Source of all values: a machine-learned model estimating the named method's output, not calculations or measurements. Some random noise has been added.

For an interface between Ga₀.₉Al₀.₁O₁.₅ and Si(100) containing one carbon atom in an interstitial position (remark: an idealized interface; a learned potential made the glass), the energy of segregation (dopant at the optimal interface site minus dopant in the semiconductor) at the estimated r²SCAN level of theory is about -0.6 eV.
For the beryllium-on-Ge substitution located at the Ge(100)/FeGe boundary (remark: an idealized interface), the segregation energy per atom (most stable interface position minus a position inside the semiconductor) at the estimated r²SCAN level of theory is -0.7 eV.
[estimated r²SCAN] The segregation energy (best interface site versus semiconductor bulk, negative values favour pile-up) for one carbon atom in an interstitial position at the interface of SrGe on Si(110) (remark: an idealized interface) is -2.37 eV.
The predicted segregation energy (best interface site versus semiconductor bulk, negative values favour pile-up) for the tellurium-on-Si substitution at the interface between Fe₃Si and Si(111) (remark: an idealized interface), using estimated r²SCAN, is about -1.60 eV.
Within estimated r²SCAN, the bulk-to-interface transfer energy (dopant energy at the best interface site minus that in the semiconductor) for one hafnium atom in an interstitial position at the junction of Rh₂Si and Si(110) (remark: an idealized interface) comes to -2.54 eV.
Method: estimated r²SCAN; property: interfacial dopant segregation energy; structure: substitutional antimony placed at the TiRu-on-Si(100) interface (remark: an idealized interface); value: -0.9 eV.
If you need the interfacial segregation energy (energy at the preferred interface site, taking the semiconductor interior as zero) for Ga₂O₃ on Si(100) with an interstitial scandium atom at the interface (remark: an idealized interface; a learned potential made the glass), estimated r²SCAN gives -3.8 eV.
At the estimated r²SCAN level, the interfacial segregation energy (energy at the preferred interface site, taking the semiconductor interior as zero) for interstitial lithium at the junction of Ni₃Si (Cu3Au type) and SiGe(100) (remark: an idealized interface) is about -1.2 eV.
For the Rh₂Ge/Si(100) heterointerface hosting one carbon atom in place of a host Si atom (remark: an idealized interface), the dopant segregation energy (positive if the dopant prefers the semiconductor interior to every interface site) at the estimated r²SCAN level of theory is -0.50 eV.
